formula, symmetry, functional, reflectance (450 nm) [%]
SrCa2LaSc, Cmmm, ML-r²SCAN, 55.9
MgGe7Ga2Sn2, R3, ML-r²SCAN, 50.3
Pt4RhZn5, P4/mmm, ML-r²SCAN, 50.9
MnRh3Sb4, Pm, ML-r²SCAN, 47.0
ScNiZn, P-62m, ML-r²SCAN, 56.4
Ti3Fe3Ni8Rh, Pm-3m, ML-r²SCAN, 61.0
Ta6Mo2Rh, C2/m, ML-r²SCAN, 57.4
Y2Au3CuGa4, P-4m2, ML-r²SCAN, 44.0
HgAg7Ga2Sn2, Cmmm, ML-r²SCAN, 71.5
CaSr2, P-3m1, ML-r²SCAN, 62.6
Ca16Rh4NO, P2/c, ML-r2SCAN+rVV10, 43.7
Co2Ta2C3, C2/m, ML-r²SCAN, 47.2